Estimated by a model fitted to DFT

crystal	system	functional	remark	(2+/+) level relative to the valence band maximum [eV]
beta-silicon carbide	bismuth–phosphorus defect pair (Bi_C–P_Si)	ML-HSE06	shallow levels aren't counted	1.34